Q: What does ML-r²SCAN+rVV10 give for antifluorite K₂S(111) on rock-salt HoS(100) (remark: this method failed a lab check)?
A: The separation work is 0.39 J m-2.

Task: estimate the ML-r²SCAN+rVV10 result for C15 YPt₂(110) on rhombohedral PdCoO₂(0001) (remark: this method failed a lab check).
Answer: separation work 4.62 J m-2

Task: estimate the ML-r²SCAN+rVV10 result for Pm-3m LaMg(111) on P63/m Si3N4(0001) (remark: this method failed a lab check).
Answer: separation work 3.40 J m-2

Task: estimate the ML-r²SCAN+rVV10 result for perovskite KMgH₃(110) on hexagonal LiPd(0001) (remark: this method failed a lab check).
Answer: separation work 1.81 J m-2